Estimates, from a fitted model

# ML-estimated hardness [GPa]; ML-estimated polycrystalline bulk modulus [GPa]; ML-estimated heat conductivity [W m⁻¹ K⁻¹]
Ca$_{0.8379}$Ce$_{0.0931}$Mg$_{2.061}$Si$_{0.008}$, 2.0 32.8 32
O$_{0.05}$S$_{1.95}$Sn, 2.4 29.7 3.6
Sn$_{3}$As$_{4}$, 1.7 48.1 13
ErTlNi, 3.3 91 11
hexagonal Ga$_{4}$GeC$_{4}$ [P6$_{3}$mc, #186], 9 132 9
cubic Tb$_{0.75}$Dy$_{0.25}$N [Fm$\bar{3}$m, #225], 12 170 5.8
Rb$_{2}$CdGeTeSe$_{3}$, 1.2 20.5 0.53
Ge$_{13}$Os$_{4}$, 6.3 147 9
KZn2CoF7, 2.5 76 2.2
Pt$_{0.4}$Rh$_{0.6}$, 1.0 273 110
Si$_{2}$P$_{2}$Se, 6.1 46.4 8
Zr$_{5}$SiB$_{2}$, 13 138 15
OSnSr, 3.0 52 17
GdBi$_{2}$, 1.4 55 12
rubidium phosphide, 0.62 14.4 0.76
MgPdSe, 2.5 86 1.7